Surrogate-model predictions

surrogate r²SCAN+rVV10 run on P4/mbm Hf3Si2(110) on P6/mmm ZrB2(10-11) finished: W_sep = 4.17 J/m^2
surrogate r²SCAN+rVV10 run on Nb-terminated 211 MAX-structured Nb2AlC(0001) covered by calcium(001) (remark: this method has passed no lab check, and failed one on pairs that react) finished: W_sep = 2.23 J/m^2
surrogate r²SCAN+rVV10 run on hexagonal zirconium(10-11) grown on cubic iridium(110) finished: W_sep = 6.26 J/m^2
surrogate r²SCAN+rVV10 run on tetragonal Mo3B2(100) grown on body-centered cubic tantalum(100) finished: W_sep = 5.12 J/m^2